Si12H19AlO4 (space group P-1) by ML-r2SCAN+rVV10 -> hole mass 4.0 m_e
RbAg3HfS4 (space group P-43m) by ML-r2SCAN+rVV10 -> hole mass 0.91 m_e
AlC3NS2Cl5 (space group P-1) by ML-r2SCAN+rVV10 -> hole mass 5.8 m_e
Ni12Mg11CuO24 (space group Cm) by ML-r2SCAN+U -> hole mass 5.8 m_e
SnEuF7 (space group P2_1) by ML-r²SCAN -> hole mass 27.6 m_e
Ca3Cl2O2 (space group P-1) by ML-r2SCAN+rVV10 -> hole mass 6.2 m_e
TlGeF3 (space group P1) by ML-r²SCAN -> hole mass 1.80 m_e
Cu2SrF8 (space group C2/m) by ML-r2SCAN+rVV10 -> hole mass 4.4 m_e
Si8H5Sn3N2O (space group P-1) by ML-r2SCAN+rVV10 -> hole mass 0.64 m_e
YSrF5 (space group P4/mmm) by ML-r²SCAN -> hole mass 3.8 m_e
AuRhHf6S12 (space group Pnma) by ML-r²SCAN -> hole mass 1.29 m_e
Pb2UK2Se3O3 (space group P3) by ML-r2SCAN+rVV10 -> hole mass 1.24 m_e
LiCaBr4 (space group P2_1/c) by ML-r2SCAN+rVV10 -> hole mass 3.22 m_e
TiRb2Br5Cl (space group I4mm) by ML-r2SCAN+rVV10 -> hole mass 1.28 m_e
BeZnTe2 (space group Cm) by ML-r2SCAN+rVV10 -> hole mass 0.43 m_e
Al2SbP (space group I-42d) by ML-r²SCAN -> hole mass 0.50 m_e
NaKO (space group Cmce) by ML-r²SCAN -> hole mass 6.4 m_e
SnNiHf (space group F-43m) by ML-r2SCAN+rVV10 -> hole mass 0.72 m_e
Nb2BaFr2O7 (space group C2/m) by ML-r²SCAN -> hole mass 3.5 m_e
NH4PO2F2 (space group Pnma) by ML-r2SCAN+rVV10 -> hole mass 7.8 m_e
Cu5HfCaCsS6 (space group C2/m) by ML-r2SCAN+rVV10 -> hole mass 1.11 m_e
InCdCsBr6 (space group P-1) by ML-r2SCAN+rVV10 -> hole mass 5.3 m_e
Mg5Ta4O15 (space group P-3m1) by ML-r²SCAN -> hole mass 3.4 m_e
TlFeO4C (space group P4_122) by ML-r2SCAN+U -> hole mass 3.22 m_e
Ta21H15N5F15 (space group P1) by ML-r2SCAN+rVV10 -> hole mass 5.1 m_e
HfHPO4 (space group P2_1/c) by ML-r2SCAN+rVV10 -> hole mass 3.04 m_e
C5H6BrClP4 (space group C2/c) by ML-r2SCAN+rVV10 -> hole mass 5.7 m_e
Ge12H16N2NiO8 (space group P-1) by ML-r2SCAN+rVV10 -> hole mass 4.2 m_e
Nb2YFr3O8 (space group P-3m1) by ML-r²SCAN -> hole mass 5.1 m_e
Lu4Ca3O9 (space group Cc) by ML-r²SCAN -> hole mass 3.5 m_e
Zr8Gd2O19 (space group P-4m2) by ML-r²SCAN -> hole mass 3.7 m_e
NaAl2(SbO4)2·2H2O (space group P1) by ML-r2SCAN+U -> hole mass 6.3 m_e